Surrogate-model predictions for real and hypothetical materials.

ML-DFT (r2SCAN) run on (101) AuAg4 surface [I4/m] finished: specific surface energy = 1.10 J/m²
ML-DFT (r2SCAN) run on Y4Ge2AuCu [R-3m] finished: bulk modulus B = 81 GPa
ML-DFT (r2SCAN) run on Ni2In3 on AlSb(110) finished: specific interface energy γ_i = 0.77 J/m²
ML-DFT (r2SCAN) run on OsRh on top of a-HfSiO4 (remark: a learned potential made the glass) finished: unrelaxed work of separation = 0.93 J/m²
ML-r2SCAN+rVV10 with HSE06 band edges run on monolayer WSi2N4 contacted by TaN(100) (remark: this method failed a lab check) finished: Schottky barrier Φ_n = 0.09 eV
an ML model of the study of a defect (r2SCAN+rVV10, against HSE06's band edges) run on Cu2SrSnTe4 [I-42m], interstitial chlorine atom (remark: further charges may be stable) finished: mid-gap defect formation energy in the most favourable chemical-potential limit = 1.78 eV
ML-DFT (r2SCAN) run on Rb3Ta(O2)4 (rubidium tetraperoxotantalate) [I-42m] finished: m_h* = 7.0 m_e
ML-hybrid DFT (HSE06) run on CsNb4Cl11 [P21/c] finished: electronic dielectric constant = 4.83
ML-DFT (r2SCAN) run on SrGa2O4 (strontium gallate) [Pnma], (210) slab finished: ionization energy = 5.39 eV
ML-DFT (r2SCAN) run on amorphous La0.48Al0.45Mg0.07O1.07N0.27 (remark: a learned potential made the glass) finished: predicted E_g including tail states = 2.90 eV
ML-DD-RSH-CAM run on CaP2O6 (calcium metaphosphate) [Cc], substitutional fluorine on the oxygen site (remark: further charges may be stable) finished: ε(+/0) − E_v = 6.83 eV
ML-r2SCAN+U run on MgNiCrO(PO4)2 [Pnma] finished: m_h* = 5.6 m_e
ML-DD-RSH-CAM run on InNbO4 (indium orthoniobate) [P2/c], niobium on the indium site (remark: further charges may be stable) finished: ε(+/0) − E_v = 4.75 eV
ML-r2SCAN with HSE06 band edges run on CuZn2AlSe4 [I-42m], substitutional lithium on the zinc site (remark: further charges may be stable) finished: ε(0/−) − E_v = 0.21 eV
ML-r2SCAN with HSE06 band edges run on AlGaN2(000-1) covered by CuTe (remark: this method failed a lab check) finished: Schottky barrier Φ_n = 2.86 eV
ML-r2SCAN+rVV10 run on Cs2ReI2Cl4 [C2/m] finished: heat of formation = -1.42 eV/atom